Machine-learning estimates, not calculations

{"formula": "polar orthorhombic HfO2", "sg": "Pca2_1, orthorhombic", "case": "substitutional C impurity at the O site neighboring a substitutional W impurity at the Hf site (CO–WHf)", "xc": "estimated hybrid DFT (HSE06)", "remark": "shallow levels aren't counted", "(-1/0) thermodynamic transition level above the valence band edge [eV]": 3.86}
{"formula": "zincblende BAs", "case": "migration of the Mn interstitial, charge state 0", "xc": "ML-estimated DFT (r2SCAN)", "migration barrier [eV]": 1.91}
{"formula": "HfZrO4", "sg": "Pc, monoclinic", "case": "substitutional Cd impurity at the Hf site neighboring a substitutional Ta impurity at the Zr site (CdHf–TaZr), ordered arrangement of the alloy atoms", "xc": "surrogate hybrid DFT (HSE06)", "remark": "shallow levels aren't counted", "(0/+1) thermodynamic transition level above the valence band edge [eV]": 0.86}
{"formula": "bixbyite In2O3", "case": "migration of the Zn interstitial, charge state 0", "xc": "surrogate DFT (r2SCAN)", "migration barrier [eV]": 1.06}
{"formula": "zincblende SiC", "case": "substitutional Be impurity at the Si site neighboring a substitutional Sn impurity at the Si site (BeSi–SnSi)", "xc": "estimated hybrid DFT (HSE06)", "E_b (Be(Si)[0] + Sn(Si)[0] → (Be(Si)–Sn(Si))[0], isolated defects minus complex) [eV]": 0.17}
{"formula": "alpha-Al2O3", "case": "interstitial Cu neighboring interstitial H (Cu(i)–H(i))", "xc": "surrogate hybrid DFT (HSE06)", "E_b (neutral defects, isolated defects minus complex) [eV]": 4.07}
{"formula": "MgO", "sg": "Fm-3m", "case": "Sb migration by the vacancy mechanism, rock-salt, on Mg's site, paired with a vacancy of Mg, charge +1", "xc": "estimated hybrid DFT (HSE06)", "migration barrier [eV]": 3.48}
{"formula": "diamond-cubic Ge", "case": "migration of the Cr interstitial, charge state 0", "xc": "estimated DFT (r2SCAN)", "migration barrier [eV]": 0.6}
{"formula": "wurtzite ZnO", "sg": "P63mc", "case": "F on O's site next to interstitial Cr", "xc": "ML-predicted hybrid DFT (HSE06)", "remark": "shallow levels aren't counted", "(+1/+2) thermodynamic transition level above the valence band edge [eV]": 1.74}
{"formula": "molybdenite (MoS2)", "sg": "P6_3/mmc, hexagonal", "case": "substitutional Re impurity at the Mo site neighboring interstitial Be (Re(Mo)–Be(i))", "xc": "surrogate hybrid DFT (HSE06)", "remark": "shallow levels aren't counted", "(+2/+3) thermodynamic transition level above the valence band edge [eV]": 0.16}
{"formula": "wurtzite GaN", "case": "vacant N site neighboring interstitial Li (Va(N)–Li(i))", "xc": "ML-predicted hybrid DFT (HSE06)", "E_b (Va(N)[-1] + Li(i)[+1] → (Va(N)–Li(i))[0], isolated defects minus complex) [eV]": 1.29}
{"formula": "wurtzite BeO", "case": "migration of the S interstitial, charge state +2", "xc": "ML-estimated hybrid DFT (HSE06)", "migration barrier [eV]": 1.92}
{"formula": "InGaZnO4", "sg": "P2/m, monoclinic", "case": "substitutional Li impurity at the In site neighboring a substitutional Sc impurity at the Ga site (LiIn–ScGa), ordered arrangement of the alloy atoms", "xc": "estimated hybrid DFT (HSE06)", "remark": "shallow levels aren't counted", "(-1/0) thermodynamic transition level above the valence band edge [eV]": 0.76}
{"formula": "ZnSe", "sg": "F-43m", "case": "Mn migration by the interstitial mechanism, zinc-blende, charge +1", "xc": "estimated hybrid DFT (HSE06)", "migration barrier [eV]": 0.67}
{"formula": "cubic Y2O3", "sg": "Ia-3", "case": "Na on Y's site next to interstitial Cl", "xc": "ML-hybrid DFT (HSE06)", "remark": "shallow levels aren't counted", "(-3/-2) thermodynamic transition level above the valence band edge [eV]": 3.39}
{"formula": "monoclinic ZrO2", "case": "substitutional B impurity at the Zr site neighboring a substitutional Si impurity at the Zr site (BZr–SiZr)", "xc": "ML-estimated hybrid DFT (HSE06)", "remark": "shallow levels aren't counted", "(+1/+2) thermodynamic transition level above the valence band edge [eV]": 0.58}